Estimates, from a fitted model

Right, the ML-estimated band gap of Tl1.8Rb4.2CuTe2O10 is 2.16 electron-volts.
The ML-estimated energy gap of Te0.9Se0.1 (space group P3_121) is roughly 0.43 eV.
Rb2.25Cs0.75Li4B7O14 / ML-estimated energy gap / 5.9 eV
Hint: AgGaGe4.6As0.4Se12 has an ML-estimated band gap energy of 1.39 eV.
Recall: the ML-estimated forbidden gap of Dy0.4La0.6In3S6 is 1.32 electron volts.
Using Bi2SBr2O11? Its ML-estimated bandgap is 2.94 electronvolts.
Al0.06In0.94P has an ML-estimated band gap of 1.47 electronvolts at room temperature.
"BaGa0.4Al1.6Te4","ML-estimated bandgap","1.8 eV"